Estimated by a model fitted to DFT

- Er(0001) (P63/mmc) deposited on GaP(110) (F-43m): ML-predicted r2SCAN+rVV10 (remark: this method failed a lab check: work of separation) work of separation 2.7 J/m²
- C2/m Nb6C5(11-1) on Pm-3m TbHg(111): ML-predicted r2SCAN+rVV10 work of separation 3.2 J/m²